Estimates for ideal, clean interfaces

LaZn(110) grown on Lu2O3(110); surrogate r²SCAN+rVV10 (remark: this method failed a lab check: work of separation); work of separation (WoS): 2.14 J m⁻²
ScPd3(111) grown on Ru(10-11); surrogate r²SCAN+rVV10; work of separation (WoS): 4.35 J m⁻²
AlB2-type YSi2(10-10) grown on AgLaOS(001); surrogate r²SCAN+rVV10 (remark: this method failed a lab check: work of separation); work of separation (WoS): 1.83 J m⁻²
hexagonal C(0001) grown on ScB2(10-11); surrogate r²SCAN+rVV10; work of separation (WoS): 0.6 J m⁻²
Im-3m K(110) on Fd-3m LaMg2(110); surrogate r²SCAN+rVV10; work of separation (WoS): 0.64 J m⁻²
LaZn(100) grown on Sr(10-10); surrogate r²SCAN+rVV10; work of separation (WoS): 1.42 J m⁻²
ZrN(100) grown on Cu2HgSiSe4(010); surrogate r²SCAN+rVV10 (remark: this method failed a lab check: work of separation); work of separation (WoS): 1.15 J m⁻²
SrNb4O6(001) grown on BiOI(001); surrogate r²SCAN+rVV10 (remark: this method failed a lab check: work of separation); work of separation (WoS): 1.04 J m⁻²
RuAl(100) grown on MgTe2O5(010); surrogate r²SCAN+rVV10 (remark: this method failed a lab check: work of separation); work of separation (WoS): 1.69 J m⁻²
I4/mmm Mn2Au(001) on Fm-3m Cs2ZrCl6(100); surrogate r²SCAN+rVV10 (remark: this method failed a lab check: work of separation); work of separation (WoS): 0.2 J m⁻²
K2PtCl4(111) grown on MgGeN2(100); surrogate r²SCAN+rVV10; work of separation (WoS): 0.71 J m⁻²
YCu5(10-10) grown on HfGeO4(001); surrogate r²SCAN+rVV10 (remark: this method failed a lab check: work of separation); work of separation (WoS): 2.56 J m⁻²
Ta5N6(0001) grown on MgTiO3(0001); surrogate r²SCAN+rVV10 (remark: this method failed a lab check: work of separation); work of separation (WoS): 4.18 J m⁻²
R-3c Al2O3(01-12) on P2/c InNbO4(010); surrogate r²SCAN+rVV10; work of separation (WoS): 2.28 J m⁻²
F-43m InP(100) on P63/mmc AgCoO2(10-10); surrogate r²SCAN+rVV10; work of separation (WoS): 1.43 J m⁻²
Mo(110) grown on Xe(110); surrogate r²SCAN+rVV10 (remark: this method failed a lab check: work of separation); work of separation (WoS): 0.34 J m⁻²
Nd(0001) grown on Ir(111); surrogate r²SCAN+rVV10; work of separation (WoS): 4.31 J m⁻²
P4/mmm FeNi(001) on Pmc21 AlInN2(100) [wurtzite (11-20)]; surrogate r²SCAN+rVV10 (remark: this method failed a lab check: work of separation); work of separation (WoS): 3.04 J m⁻²
Pm-3m HfIr3(100) on I41/amd Mo2N(001); surrogate r²SCAN+rVV10; work of separation (WoS): 4.5 J m⁻²
YCu5(0001) grown on Tl(0001); surrogate r²SCAN+rVV10; work of separation (WoS): 1.75 J m⁻²
ThOTe(001) grown on UO3(100); surrogate r²SCAN+rVV10; work of separation (WoS): 0.69 J m⁻²
P21/m ZrS3(001) on R-3m Sb2Te3(0001); surrogate r²SCAN+rVV10; work of separation (WoS): 0.28 J m⁻²
P63/mmc Ho(0001) on Cmmm Ta5B6(010); surrogate r²SCAN+rVV10; work of separation (WoS): 4.23 J m⁻²
ThRh3(111) grown on Bi2GeTe4(0001); surrogate r²SCAN+rVV10 (remark: this method failed a lab check: work of separation); work of separation (WoS): 1.75 J m⁻²